Q: What does ML-r²SCAN+rVV10 give for the strontium lutetium aluminum sulfide Sr2LuAlS5 (Cmc21)?
A: The hole effective mass is 1.34 mₑ.

Q: What does ML-r²SCAN give for the Cd/AlSb(110) interface?
A: The interfacial energy is 0.51 J/m².

Q: What does ML-r²SCAN+rVV10 give for glassy La0.53B0.47O1.5 (remark: a learned potential made the glass)?
A: The E-modulus is 72 GPa.

Q: What does ML-r²SCAN+rVV10 give for Ag2BaSnSe4(010) with a GdGaO3(100) overlayer (remark: this method failed a lab check)?
A: The interfacial work of separation is 0.75 J/m².

Q: What does ML-r²SCAN+rVV10 with HSE06 band edges give for Ga-site Zr (Zr_Ga) in gallium antimonide (GaSb) (P63mc) (defect formation energy minimized over growth conditions) (remark: further charges may be stable)?
A: The defect formation enthalpy with the Fermi energy at midgap is 2.31 eV.

Task: estimate the ML-r²SCAN+U and HSE06 result for HgV2(Bi2O7)2 (P-1).
Answer: static ε_r 24.4

Task: estimate the ML-r²SCAN result for Ir and O on each other's sites in Co2OIrAl4 (R-3m) (charge: 0).
Answer: antisite pair formation energy (nearby sites) 0.43 eV

Q: What does ML-r²SCAN+rVV10 give for glassy Ga0.17Ge0.61Te0.22 (remark: a learned potential made the glass)?
A: The density is 5.37 g/cc.

Task: estimate the ML-r²SCAN result for Ni2In on BP(001).
Answer: interfacial energy 0.59 J/m²

Task: estimate the ML-r²SCAN+rVV10 result for CuZn(110) on Si2N2O(110) (sinoite structure) (remark: this method failed a lab check).
Answer: interfacial work of separation 1.58 J/m²

Q: What does ML-r²SCAN+rVV10 with HSE06 band edges give for monolayer MoS2 on Cr(100) (remark: this method failed a lab check)?
A: The n-type SBH is 0.99 eV.

Task: estimate the ML-r²SCAN result for the Na_Ta + Ta_Na antisite pair in sodium tantalum tungsten oxide NaTaWO6 (Pnma) (charge: 0).
Answer: antisite pair formation energy (nearby sites) 3.23 eV